Machine-learning estimates, not calculations

CuAu-type InGaAs2, W incorporated on the Ga sublattice complexed with Zn incorporated on the In sublattice, compositionally ordered alloy by estimated HSE06 hybrid DFT → pair binding energy (isolated defects minus complex) for EF at the VBM 0.48 eV
ferroelectric orthorhombic HfO2, P incorporated on the O sublattice complexed with the Li interstitial by surrogate HSE06 hybrid DFT (remark: shallow levels aren't counted) → (+8/+6) level relative to the valence band maximum 1.14 eV
wurtzite AlN (space group P63mc), Hf on Al's site next to W on Al's site by ML-predicted HSE06 hybrid DFT → pair binding energy (isolated defects minus complex) for Hf_Al⁰ + W_Al⁻² → (Hf_Al–W_Al)⁻² 1.51 eV
tungstenite (WS2) (space group #194), Be incorporated on the W sublattice complexed with a S vacancy by ML-HSE06 hybrid DFT → pair binding energy (isolated defects minus complex) for neutral pair from neutral constituents 1.5 eV
TiO2 (space group I41/amd), I migration by the vacancy mechanism, anatase, on O's site, paired with a vacancy of O, charge +3 by ML-estimated r2SCAN meta-GGA → migration barrier 2.25 eV
cubic diamond (C), substitutional Bi complexed with the Cl interstitial by ML-HSE06 hybrid DFT (remark: shallow levels aren't counted) → (+2/+1) level relative to the valence band maximum 1.53 eV
rutile SnO2 (space group #136), In incorporated on the Sn sublattice complexed with Zr incorporated on the Sn sublattice by estimated HSE06 hybrid DFT → pair binding energy (isolated defects minus complex) for In_Sn⁺¹ + Zr_Sn⁰ → (In_Sn–Zr_Sn)⁺¹ 0.33 eV
GaP, N incorporated on the P sublattice complexed with Sn incorporated on the Ga sublattice by ML-predicted HSE06 hybrid DFT → pair binding energy (isolated defects minus complex) for EF at midgap 0.04 eV
Al2O3 (space group #167), vacancy-mediated P diffusion on the O sublattice, corundum, singly negative by surrogate HSE06 hybrid DFT → migration barrier 4.93 eV
cubic In2O3, Mo incorporated on the In sublattice complexed with O on the In site by ML-HSE06 hybrid DFT → pair binding energy (isolated defects minus complex) for neutral pair from neutral constituents 2.06 eV
InGaZnO4 (space group P2/m), La on Ga's site next to Sn on Ga's site, an ordered alloy by surrogate HSE06 hybrid DFT → pair binding energy (isolated defects minus complex) for neutral pair from neutral constituents 0.04 eV
monoclinic ZrO2 (space group P21/c), Al on Zr's site next to B on Zr's site by ML-estimated HSE06 hybrid DFT → pair binding energy (isolated defects minus complex) for Al_Zr⁻¹ + B_Zr⁻¹ → (Al_Zr–B_Zr)⁻² 0.33 eV
4H-SiC, F interstitial complexed with the vanadium interstitial by ML-predicted HSE06 hybrid DFT → pair binding energy (isolated defects minus complex) for F_i⁻¹ + vanadium_i⁺² → (F_i–vanadium_i)⁺¹ 1.65 eV
A-La2O3, Be incorporated on the La sublattice complexed with the Fe interstitial by estimated HSE06 hybrid DFT (remark: shallow levels aren't counted) → (-2/-3) level relative to the valence band maximum 4.98 eV
beta-Ga2O3, C incorporated on the O sublattice complexed with Ge incorporated on the Ga sublattice by ML-HSE06 hybrid DFT → pair binding energy (isolated defects minus complex) for neutral pair from neutral constituents 1.39 eV
β-Si3N4, Te incorporated on the N sublattice complexed with the K interstitial by surrogate HSE06 hybrid DFT → pair binding energy (isolated defects minus complex) for Te_N⁻¹ + K_i⁺¹ → (Te_N–K_i)⁰ 1.49 eV
GeO2 (space group P42/mnm), N migration by the interstitial mechanism, rutile, charge +3 by ML-predicted r2SCAN meta-GGA → migration barrier 1.59 eV
SiGe (space group #216), Pd_i migration, ordered zinc-blende, doubly positive by ML-estimated r2SCAN meta-GGA → migration barrier 0.57 eV
CdTe, interstitial Cd complexed with the Fe interstitial by ML-estimated HSE06 hybrid DFT → pair binding energy (isolated defects minus complex) for neutral pair from neutral constituents 0.41 eV
InP, Mo_i migration, triply positive by estimated HSE06 hybrid DFT → migration barrier 1.85 eV
wurtzite ZnO (space group P63mc), In on Zn's site next to P on Zn's site by ML-predicted HSE06 hybrid DFT (remark: shallow levels aren't counted) → (+4/+2) level relative to the valence band maximum 1.27 eV
hexagonal BN, C incorporated on the B sublattice complexed with Cl incorporated on the N sublattice by ML-estimated HSE06 hybrid DFT (remark: shallow levels aren't counted) → (+3/+2) level relative to the valence band maximum 1.18 eV
GaN, H interstitial complexed with the O interstitial by estimated HSE06 hybrid DFT (remark: shallow levels aren't counted) → (+1/-1) level's depth below the conduction band minimum 1.17 eV
α-quartz SiO2, B incorporated on the Si sublattice complexed with Ba incorporated on the Si sublattice by ML-estimated HSE06 hybrid DFT → pair binding energy (isolated defects minus complex) for B_Si⁰ + Ba_Si⁺² → (B_Si–Ba_Si)⁺² 2.01 eV